Predictions of a model fitted to DFT (not calculations).

When rhombohedral Y3Zr3Ta9Ti4Si2C15 (#160) is calculated with ML-r2SCAN, the compression modulus is 225 GPa.
We ran ML-DD-r2SCANH with spin-orbit coupling on tetragonal Ba2Sr2Be7ZnN8 (#125) and found that its predicted E_gap is 3.00 eV.
We ran ML-r2SCAN on cubic ordered RbHg0.5Zn0.5F3 (#195) and found that its formation energy is -2.47 eV/atom.
When Ta on U's site in Cs2UO2(P2O7) (Pmmn) is calculated with ML-r2SCAN with HSE06 band edges (remark: further charges may be stable), the trap level Et − Ev (+1/0) is 1.19 eV.